Properties predicted by machine learning for real and hypothetical materials.

When SrCd(SiN2)2 (R-3m) is calculated with ML-HSE06, the estimated band-gap energy is 2.67 eV.
We ran ML-HSE06 on TiSn4Te10 (P42/mnm) and found that its estimated band-gap energy is 0.00 eV.
When Rb2CrSe3 (C2/c) is calculated with ML-G0W0 with spin-orbit coupling, the estimated band-gap energy is 1.23 eV.
We ran ML-HSE06 on the indium hafnium iodide In2HfI6 (R-3) and found that its estimated band-gap energy is 2.38 eV.
We ran ML-HSE06 on intermetallic Ta2Ru4ZnNb (R-3m) and found that its estimated band-gap energy is 0.00 eV.
We ran ML-HSE06 on the calcium zinc arsenide CaZnAs2 (C2/m) and found that its estimated band-gap energy is 0.00 eV.
When Er4Al7Si3N15 (Cmc2_1) is calculated with ML-HSE06 (remark: 4f levels left out), the estimated band-gap energy is 3.48 eV.
When SrMn3(P2O7)2 (P2_1/c) is calculated with ML-HSE06, the estimated band-gap energy is 5.29 eV.
When the titanium zirconium tin carbide TiZrSnC (P-6m2) is calculated with ML-HSE06, the estimated band-gap energy is 0.00 eV.
We ran ML-HSE06 on Y3GaSe6 (Pnnm) and found that its estimated band-gap energy is 1.35 eV.
We ran ML-HSE06 on the strontium thulium indium selenide Sr2TmInSe5 (P-1) (remark: 4f levels left out) and found that its estimated band-gap energy is 2.29 eV.
We ran ML-HSE06 on BONH2 (Pna2_1) and found that its estimated band-gap energy is 7.24 eV.